{"compound": "junction between GaP0.4375Sb0.5625 and AlP0.875As0.125, pseudomorphic on In0.75Al0.25As(001)", "method": "ML-HSE06 with spin–orbit coupling", "remark": "this method failed a lab check", "conduction band offset E_c(AlAs0.125P0.875) − E_c(GaSb0.5625P0.4375) [eV]": -0.4}
{"compound": "cubic Rb2O(111) covered by trigonal SrMg2Sb2(0001)", "method": "ML-r2SCAN+rVV10 with HSE06 band edges", "valence band offset E_v(SrMg2Sb2) − E_v(Rb2O) [eV]": 0.4}
{"compound": "hexagonal lanthanum nitride(10-10) surface", "space_group": "P6_3mc", "method": "ML-DFT-r2SCAN", "surface energy γ [J m⁻²]": 0.9}
{"compound": "BaAl2Ga6Cu14Si2", "space_group": "P-4m2", "method": "ML-DFT-r2SCAN", "modulus of rigidity (G) [GPa]": 50}
{"compound": "amorphous Ge7Ga83Te10", "method": "ML-r2SCAN+rVV10", "remark": "a learned potential made the glass", "Young's modulus [GPa]": 67}
{"compound": "monoclinic La13Fe2SCl23", "space_group": "Pm", "method": "ML-r2SCAN+rVV10", "compression modulus [GPa]": 32}
{"compound": "CaZnGeIr2Au", "space_group": "Pnma", "method": "ML-DFT-r2SCAN", "predicted energy gap [eV]": 0.0}
{"compound": "rhombohedral Be2(LuO3)F", "space_group": "R-3c", "system": "neutral oxygen vacancy, O-rich chemical potentials", "method": "ML-DFT-r2SCAN", "energy of formation [eV]": 7.2}
{"compound": "amorphous Ta73B16Hf5Bi6 oxide", "method": "ML-r2SCAN+rVV10", "remark": "a learned potential made the glass", "Young's modulus [GPa]": 84}
{"compound": "rhombohedral ScTlSe2", "space_group": "R-3m", "method": "ML-DFT-r2SCAN", "predicted energy gap [eV]": 0.7}
{"compound": "tetragonal Na2Ba2In", "space_group": "P4/mbm", "method": "ML-DFT-r2SCAN", "free-carrier plasma frequency [eV]": 2.2}
{"compound": "rhombohedral Sc3RhS6", "space_group": "R-3", "system": "neutral sulfur vacancy, S-rich chemical potentials", "method": "ML-r2SCAN+rVV10", "energy of formation [eV]": 2.7}